# Predictions of a model fitted to DFT for possibly hypothetical materials (not calculations)

Compound; Symmetry; Method; Remark; Predicted band gap [eV]
Sr2YCo3O8; P4/mmm; ML-DFT-HSE06; -; 0.36
Er(SeO3)Cl; Pnma; ML-DD-r2SCANH with spin-orbit coupling; 4f levels left out; 7.69
trisodium antimonide; #194; ML-HSE06+D3; -; 0.97
C₆H₁₄N₈NiO₂; #14; ML-DFT-HSE06; -; 4.28
MgPd₂PtO₆; #65; ML-DFT-HSE06; -; 0.21
BaPd₂Mg₉; #141; ML-DFT-HSE06; -; 0.00
Rb₅AgP₂; #194; ML-GW (G₀W₀@r2SCAN); -; 1.24
K₆Pb₆Ti₄Si₂O₂₁; #162; ML-DD-r2SCANH with spin-orbit coupling; -; 4.94
Mg2P2Te6; P-31c; ML-HSE06+D3; -; 1.84
CaLuAuF₆; #146; ML-DD-r2SCANH with spin-orbit coupling; -; 6.22
C₄H₆N₇LiO₂; #9; ML-DFT-HSE06; -; 5.23
Ca₃Mg₆SnTe₉Se; #156; ML-GW (G₀W₀@HSE06); -; 1.92